| Crystal | Space group | Method | Remark | Result |
|---|---|---|---|---|
| YPt₄Ag | F4̄3m, cubic | ML-DFT-r2SCAN | - | estimated E_gap 0.00 eV |
| GaSb(100) with a TaTe₂ overlayer | - | ML-r²SCAN with HSE06 band edges | this method failed a lab check | n-SBH 0.55 eV |